ML-r2SCAN+U on a learned potential's paths predicts that Fe vacancy migration in columbite-(Fe) (FeNb$_2$O$_6$) (ion charge: 2, path: the easiest) has a migration barrier of 1.5 eV.

ML-RPBE gives the (100) surface of AgTiMoO6 in Pc an adsorption energy of O by RPBE of 3.4 eV.

ML-r2SCAN+rVV10 predicts that monoclinic Cu$_2$SbSe$_3$ in C2/m has a plasma frequency of 2.2 eV.

ML-r2SCAN+rVV10 gives Ir(001) on SrO-ended SrTiO3(001) (cubic perovskite structure) (remark: this method failed a lab check) a work of separation of 1.2 J/m².

ML-DFT-r2SCAN gives melt-quenched amorphous hafnium aluminum oxynitride (Al/(Hf+Al) = 0.12, N/(N+O) = 0.72) (remark: a learned potential made the glass) a static dielectric constant of 24.

ML-DFT-HSE06 predicts that monoclinic HgFe$_3$Ta$_8$O$_{24}$ in P2$_1$ has an estimated band gap of 2.2 eV.

ML-r2SCAN with HSE06 band edges predicts that ScB$_2$ on top of Ga$_2$AsSb(001) (remark: this method failed a lab check) has an electron barrier of 0.0 eV.

ML-HSE06 + spin-orbit coupling gives the AlAs$_{0.6875}$P$_{0.3125}$/GaAs$_{0.125}$P$_{0.875}$ heterojunction, pseudomorphic on AlAs$_{0.9375}$Sb$_{0.0625}$(001) (remark: this method failed a lab check) a hole barrier from the first layer into the second of -0.4 eV.

ML-DFT-r2SCAN predicts that monoclinic Lu$_2$PbO$_5$ in C2/c has an electronic permittivity by r2SCAN of 4.6.

ML-DFT-r2SCAN predicts that tetragonal NiLaRh$_6$B in P4$_2$/mmc has a bulk modulus of 196 GPa.

ML-DFT-r2SCAN predicts that a monoclinic WAlIn(010) slab in C2 has a work function of 4.3 eV.

ML-r2SCAN+rVV10 gives C₃H₇ClOSn in P2₁/c a hole mass of 3 m_e.

ML-DFT-r2SCAN predicts that a rhombohedral Y$_8$InSb$_3$Te$_4$(01$\bar{1}$8) slab in R$\bar{3}$m has an adsorption energy of H by r2SCAN of -0.1 eV.

ML-r2SCAN+rVV10 with HSE06 band edges predicts that a film of Pca2$_1$ ZrO$_2$(100) on Pnma Nd$_2$S$_3$(100) (remark: 4f levels left out) has a valence offset (film less substrate) of -2.3 eV.

ML-DFT-r2SCAN predicts that a neutral Ag vacancy in Nb3Ag5 in P6/m (Ag-rich) has a formation energy of 1.2 eV.

ML-DFT-r2SCAN predicts that tetragonal In$_4$Ag$_{18}$SnGe in P4/mmm has a bulk modulus of 92 GPa.

ML-DFT-r2SCAN gives Mn2As3Au4 in C2/m a plasma frequency of 3.5 eV.

ML-r2SCAN+rVV10 with HSE06 band edges gives TiAl(101) on a monoclinic tungsten trioxide-type WO$_3$(001) substrate an electron barrier of 0.0 eV.

ML-r2SCAN with HSE06 band edges gives a F dopant on a Se site in monoclinic Cu$_2$MgSiSeS$_3$ in Cm (at the chemical potential limit most favorable to the defect) (remark: further charges may be stable) a formation energy with Fermi level in mid gap of 2.2 eV.

ML-r2SCAN+rVV10 predicts that orthorhombic Cs$_6$BaI$_4$O$_8$ in Pnma has a formation energy of -1.4 eV per atom.

ML-DFT-r2SCAN gives LaS on top of GaAs(110) an interface energy of 0.5 J/m².

ML-DFT-r2SCAN gives tetragonal ScYMgGa$_3$Al$_{10}$ in P4mm a resistivity at 300 K of 12 μΩ cm.

ML-r2SCAN+rVV10 predicts that melt-quenched amorphous B-H-N (23 at.% H and 11 at.% N, balance B, 1.861 g/cc) (remark: a learned potential made the glass) has a Young's modulus of 163 GPa.

ML-r2SCAN+rVV10 gives the P$\bar{3}$m1 MgI$_2$(0001)/P6$_3$/mmc Ti$_2$AlC(0001) interface (remark: this method failed a lab check) a work of separation of 1.0 J/m².